Compound & Theory & Remark & Electron barrier from the first layer into the second layer [eV] \\
\hline
ZnTe0.5S0.5/GaP0.0625As0.9375 heterojunction, strained to In0.125Al0.875As (110) & ML-HSE06 + SOC & this method failed a lab check & -0.5 \\
ZnTe/In0.125Ga0.875As0.625Sb0.375 heterojunction, strained to AlAs0.3125Sb0.6875 (001) & ML-HSE06 + SOC & this method failed a lab check & -1.1 \\
GaAs0.1875P0.8125/AlAs0.5625P0.4375 on GaAs(001) & ML-HSE06 + SOC & this method failed a lab check & -0.2 \\
ZnTe0.4375S0.5625/AlP0.4375As0.5625 heterojunction, strained to GaAs (001) & ML-HSE06 + SOC & this method failed a lab check & -0.4 \\
Ga0.25Al0.75Sb/GaSb heterojunction, strained to In0.75Al0.25As (001) & ML-HSE06 + SOC & this method failed a lab check & -0.1 \\
Ga0.5625In0.4375As/Ge heterojunction, strained to In0.375Al0.625As (110) & ML-HSE06 + SOC & this method failed a lab check & 0.0 \\
ZnS0.5Te0.5/Si0.40625Ge0.59375 on Si(001) & ML-HSE06 + SOC & this method failed a lab check & -0.3 \\
Ga0.1875In0.8125As/AlSb0.625P0.375 heterojunction, strained to InP (110) & ML-HSE06 + SOC & this method failed a lab check & 0.8 \\
Ga0.5In0.5As/Al0.625Ga0.375As0.4375Sb0.5625 heterojunction, strained to InP (001) & ML-HSE06 + SOC & this method failed a lab check & 1.0 \\
Si/Ge0.78125Si0.21875 heterojunction, strained to Si0.03Ge0.97 (110) & ML-HSE06 + SOC & this method failed a lab check & 0.4 \\
In0.375Ga0.625As0.9375Sb0.0625/InAs0.1875P0.5Sb0.3125 heterojunction, strained to GaSb (001) & ML-HSE06 + SOC & this method failed a lab check & 0.3 \\
Hg0.25Zn0.75S0.5625Se0.4375/Hg0.5625Zn0.4375S0.8125Te0.1875 heterojunction, strained to InAs (001) & ML-HSE06 + SOC & this method failed a lab check & -0.4 \\